Estimates, from a fitted model

For each compound: ML-estimated Vickers hardness [HV]; ML-estimated melting point [K]; ML-estimated formation enthalpy [eV/atom]; ML-estimated thermal conductivity λ [W/(m K)]; ML-estimated atomic volume Ω [Å³ per atom]
Au₁₇Er₁₀, 214 1847 -0.9 37.6 21
Yb4CuNi36, 334 1596 -0.16 46.8 12.2
Li₇P₃EuS₁₂, 195 1069 -1.2 1.45 19.8
NbSmSc₂O₇, 965 2191 -3.6 1.23 12.4
ScIr₀.₀₅Ge₁.₉₅, 411 1363 -0.64 19.2 18.1
TaSVBW, 1245 2217 -0.68 12.4 13.3
Pb0.3Sn0.7Te, 44.5 1089 -0.33 2.02 32
NiTaC₂, 1564 2064 -0.28 17.9 9.9
PbCs₅Cl₇, 46.4 849 -2.0 0.334 39
AgSrLuS₃, 231 1581 -1.8 1.27 22
Ta₀.₇₇V₀.₂₃C, 3403 3510 -0.68 26.5 10.7
Re₃Cu₂B₆, 1662 2012 -0.21 25.8 9.5
Hf₇O₁₂, 1273 2905 -3.8 8.0 11.8
Pt₀.₉Rh₀.₁, 94 1879 0.02 52 14.9
Al6As [R-3m], 336 919 -0.10 32.0 18.8
Ba₂Cs, 40.0 683 -0.02 3.79 75